Estimates, from a fitted model

ML-estimated ε_0:
GaP0.72As0.28 = 11.5
Na0.4Ag1.6MoO4 = 9.3
strontium samarium oxide (SrSm2O4) = 20.6
Al8SnW3O23 = 17.7
ZnP2S6 = 7.3
Sm2MnSrO6 = 20.1
NaP0.1Ta0.9O3 (space group Pnma, no. 62) = 97
Zn2AlF6 = 7.4
Ca0.51Sr0.49MnO3 = 37.0
Cs3Ga2H9 = 6.3
LiO6Sr3Ta = 18.0
AlSbBr6 = 7.0
KTa0.57Nb0.43O3 = 564
Ba2TaPrTe6 = 25.9
Zn3N2O8 = 7.6
EuMoO6Ta (space group Pnma, no. 62) = 30.7